These calculated values have been blurred a little, so none is exact

hafnium zirconate (HfZrO$_{4}$) (Pc, No. 7), complex of hafnium-site aluminum and oxygen-site carbon, ordered alloy
functional: approximate DFT-HSE06
(3+/0) defect level above the top of the valence band: 3.42 eV

ferroelectric orthorhombic hafnium(IV) oxide, hafnium-site titanium
functional: approximate DFT-HSE06
(−/2−) defect level above the top of the valence band: 5.12 eV

anatase titanium(IV) oxide (I4$_{1}$/amd, No. 141), complex of titanium-site magnesium and titanium-site magnesium
functional: approximate DFT-HSE06
remark: the host may rearrange around Mg_Ti–Mg_Ti(-1)
(−/4−) defect level above the top of the valence band: 1.61 eV

α-aluminum(III) oxide (R-3c, No. 167), complex of oxygen-site chlorine and aluminum-site silicon
functional: approximate DFT-HSE06
(2+/0) defect level above the top of the valence band: 5.66 eV

elemental silicon (Si), complex of gallium on a lattice site and tellurium on a lattice site
functional: approximate DFT-HSE06
(+/0) defect level above the top of the valence band: 0.64 eV

quartz-type germanium(IV) oxide, complex of germanium-site hafnium and germanium-site yttrium
functional: approximate DFT-HSE06
remark: the host may rearrange around Hf_Ge–Y_Ge(+1); a lower state of Hf_Ge–Y_Ge(+1) may be missing; the host may rearrange around Hf_Ge–Y_Ge(+2)
(2+/+) defect level above the top of the valence band: 1.09 eV

magnesium monoxide (MgO), missing magnesium atom
functional: approximate DFT-HSE06
(2+/+) defect level above the top of the valence band: 0.36 eV

gallium monophosphide (GaP), complex of gallium-site silicon and gallium-site silicon
functional: approximate DFT-HSE06
(2+/+) defect level above the top of the valence band: 2.04 eV

bixbyite diindium trioxide (Ia-3, No. 206), complex of indium-site aluminum and oxygen-site carbon
functional: approximate DFT-HSE06
(4+/2+) defect level above the top of the valence band: 2.67 eV

gallium mononitride (GaN), complex of nitrogen-site carbon and a missing gallium atom
functional: approximate DFT-HSE06
remark: C_N–v_Ga(+2) can rearrange into a lower defect; C_N–v_Ga(0) can rearrange into a lower defect; C_N–v_Ga can rearrange into a lower defect
(2+/0) defect level above the top of the valence band: 2.15 eV

A-lanthanum sesquioxide, complex of lanthanum-site hafnium and interstitial oxygen
functional: approximate DFT-HSE06
remark: the host may rearrange around Hf_La–O_i(-3)
(−/3−) defect level above the top of the valence band: 4.64 eV